Estimated by a model fitted to DFT

We ran ML-estimated r2SCAN+rVV10 on bcc Ta(110) on tetragonal Sr₄P₂O(101) (remark: this method failed a lab check: work of separation) and found that its work of separation (WoS) is 1.8 J/m^2. When rhombohedral Ni₃Se₂(101̄1) on cubic BaSnO₃(100) is calculated with ML-estimated r2SCAN+rVV10 (remark: this method failed a lab check: work of separation), the work of separation (WoS) is 1.11 J/m^2. When tetragonal CuAl₂(101) on orthorhombic RuB₂(100) is calculated with ML-estimated r2SCAN+rVV10, the work of separation (WoS) is 3.26 J/m^2. When Im-3m Nb(110) on P63/mmc BaAgSb(0001) is calculated with ML-estimated r2SCAN+rVV10 (remark: this method failed a lab check: work of separation), the work of separation (WoS) is 0.62 J/m^2. When marcasite-type OsSb₂(010) on orthorhombic TlI(010) is calculated with ML-estimated r2SCAN+rVV10, the work of separation (WoS) is 0.34 J/m^2. When half-Heusler HoNiSb(110) on monoclinic Ga₂O₃(100) is calculated with ML-estimated r2SCAN+rVV10, the work of separation (WoS) is 0.95 J/m^2. When F-43m NbFeSb(110) on P-3m1 La2O2Se(01-11) is calculated with ML-estimated r2SCAN+rVV10, the work of separation (WoS) is 1.15 J/m^2. We ran ML-estimated r2SCAN+rVV10 on Ta(110) on CeO2(110) (fluorite structure) (remark: this method failed a lab check: a work of adhesion's change between two substrates) and found that its interfacial cleavage energy is 3.02 J/m^2. We ran ML-estimated r2SCAN+rVV10 on P63/mcm Sc5Ge3(10-10) on P213 PtAl(100) and found that its work of separation (WoS) is 3.2 J/m^2. When tetragonal TiAl₃(101) on monoclinic TaON(100) is calculated with ML-estimated r2SCAN+rVV10 (remark: this method failed a lab check: work of separation), the work of separation (WoS) is 2.52 J/m^2. We ran ML-estimated r2SCAN+rVV10 on Al(111) bonded to Sn-terminated CaSnO₃(010) (remark: this method failed a lab check: a work of adhesion's change between two substrates) and found that its interfacial cleavage energy is 2.41 J/m^2. We ran ML-estimated r2SCAN+rVV10 on Fdd2 Ba3P4(010) on P-3m1 SrMg2N2(0001) and found that its work of separation (WoS) is 0.63 J/m^2. When scheelite-type SrZnF₄(101) on wurtz-kesterite Ag₂ZnSiS₄(010) is calculated with ML-estimated r2SCAN+rVV10, the work of separation (WoS) is 0.57 J/m^2. We ran ML-estimated r2SCAN+rVV10 on hexagonal Sm(0001) on ε-ZnO₂H₂(010) (remark: this method failed a lab check: work of separation) and found that its work of separation (WoS) is 2.11 J/m^2. We ran ML-estimated r2SCAN+rVV10 on rhombohedral Ti₈C₅(011̄2) on fcc Rh(100) and found that its work of separation (WoS) is 4.7 J/m^2. When orthorhombic MgGeN₂(010) on monoclinic YTaO₄(001) is calculated with ML-estimated r2SCAN+rVV10, the work of separation (WoS) is 2.47 J/m^2. When TiSi₂(111) [Fddd] on rhombohedral CuRhO₂(101̄1) is calculated with ML-estimated r2SCAN+rVV10 (remark: this method failed a lab check: work of separation), the work of separation (WoS) is 3.15 J/m^2. We ran ML-estimated r2SCAN+rVV10 on Fm-3m RbCl(100) on P-421m AgYTe2(001) and found that its work of separation (WoS) is 0.31 J/m^2. When tetragonal V₃B₂(110) on spinel Mg₂GeO₄(110) is calculated with ML-estimated r2SCAN+rVV10 (remark: this method failed a lab check: work of separation), the work of separation (WoS) is 3.57 J/m^2. We ran ML-estimated r2SCAN+rVV10 on cubic TiW(111) [bcc (111)] on cubic YMg(100) and found that its work of separation (WoS) is 3.31 J/m^2. We ran ML-estimated r2SCAN+rVV10 on tetragonal Zr₅Te₄(100) on δ-Ni₂Si(100) and found that its work of separation (WoS) is 1.7 J/m^2. We ran ML-estimated r2SCAN+rVV10 on orthorhombic Pd₃B(001) on tetragonal TaO₂(100) and found that its work of separation (WoS) is 1.11 J/m^2. We ran ML-estimated r2SCAN+rVV10 on CaCu5-type YCo₅(101̄0) on fcc Al(111) and found that its work of separation (WoS) is 4.02 J/m^2. When cubic Sc₃InN(100) on tetragonal FePd(101) is calculated with ML-estimated r2SCAN+rVV10, the work of separation (WoS) is 3.15 J/m^2.